## film of β-Zr2N2S(0001) on orthorhombic InGaN2(100) [wurtzite (11-20)]
ML-r2SCAN+rVV10 with HSE06 band edges results
valence band offset of Zr2N2S with respect to InGaN2: 0.56 eV

## PrGa [Pm-3m]
ML-DFT-r2SCAN results
electron-phonon resistivity at 300 K: 42.2 μΩ cm